# Predictions of a model fitted to DFT for materials that may not exist (not calculations)

[ML-r²SCAN+U] tetragonal K3CuSb2Mo3F26 in P42/nnm, evaluated at temperature T = 300 K: phonon thermal diffusivity = 0.293 mm²/s
[ML-r2SCAN] tetragonal Sr-Ca-Al-Rh compound Sr3Ca2Al4Rh6 in I4mm: DOS at the Fermi level = 0.375 per eV per atom
[ML-r²SCAN+U] triclinic MgCaMo2O8 (magnesium calcium molybdenum oxide) in P1, evaluated at temperature T = 300 K: ρc_v = 2.29 MJ/(m³ K)
[ML-r²SCAN+U] La3FeGa2O9 in P-3c1: volume magnetization μ0M = 0.000 T
[ML-PBEsol] Ti3V4FeB6 in Immm: mean atomic volume = 9.82 Å3/atom
[ML-r²SCANh] Sn7SbO16 in Immm: mean atomic volume = 12.1 Å3/atom
[ML-r²SCAN+rVV10 shifted to the HSE06 gap] triclinic C14H26Cl8Cu2N4O2 in P-1: n∞ = 1.73
[ML-r2SCAN] orthorhombic Sr2La2O5 (strontium lanthanum oxide) in Fmmm, evaluated at temperature T = 300 K: c-axis phonon thermal conductivity kph = 2.84 W/(m K)